Machine-learning estimates for materials that may not exist:

According to ML-r2SCAN+rVV10, a (110)-oriented surface of cadmium beryllium sulfide Cd4BeS5 (space group I-4) has a tensile surface stress averaged over directions of 0.18 N/m.

At the ML-r2SCAN+rVV10 level, the (010) surface of CsTaS3 (space group Pnma) shows a tensile surface stress averaged over directions of 0.08 N/m.

At the ML-r²SCAN level, a (10-14)-oriented surface of intermetallic GaIr4 (space group R-3m) shows a tensile surface stress averaged over directions of 4.46 N/m.

At the ML-r2SCAN+rVV10 level, a (0001)-oriented surface of barium iron antimonide BaFeSb (space group P-6m2) shows a tensile surface stress averaged over directions of 0.10 N/m.

According to ML-r2SCAN+rVV10, a (01-12)-oriented surface of Br9 Cl9 Fr3 Rb3 Sc2 (space group R-3c) has a tensile surface stress averaged over directions of 0.10 N/m.

At the ML-r²SCAN level, a (111)-oriented surface of calcium rhodium oxide CaRh2O4 (space group Fd-3m) shows a tensile surface stress averaged over directions of 0.54 N/m.

According to ML-r²SCAN, a (012)-oriented surface of Ge35 Ir2 Rh1 Zr7 (space group Pmma) has a tensile surface stress averaged over directions of 1.20 N/m.

According to ML-r²SCAN, a (100)-oriented surface of magnesium silicide Mg5Si4 (space group C2/m) has a tensile surface stress averaged over directions of 0.73 N/m.

At the ML-r²SCAN level, the (0001) surface of Hf3Ta3Sn2BC2 (space group R-3m) shows a tensile surface stress averaged over directions of 2.28 N/m.

At the ML-r²SCAN level, a (110)-oriented surface of N2 O1 Sn8 (space group C2/m) shows a tensile surface stress averaged over directions of 0.15 N/m.

At the ML-r²SCAN level, a (103)-oriented surface of terbium nickel silicide TbNi2Si2 (space group I4/mmm) shows a tensile surface stress averaged over directions of 0.56 N/m.

According to ML-r²SCAN, the (10-11) surface of Zr3TiV4C8 (space group R-3m) has a tensile surface stress averaged over directions of 0.20 N/m.

According to ML-r2SCAN+rVV10, a (001)-oriented surface of Br3 Cd1 I1 Na2 (space group Pnma) has a tensile surface stress averaged over directions of 0.07 N/m.

At the ML-r²SCAN level, a (0001)-oriented surface of Er2 O2 S1 (space group P-3m1) shows a tensile surface stress averaged over directions of 4.51 N/m.

According to ML-r²SCAN, a (001)-oriented surface of intermetallic Zn3Sn (space group I4/mmm) has a tensile surface stress averaged over directions of 0.83 N/m.

At the ML-r²SCAN level, a (010)-oriented surface of Ag2 Hg1 O4 Si1 (space group Fmm2) shows a tensile surface stress averaged over directions of 0.21 N/m.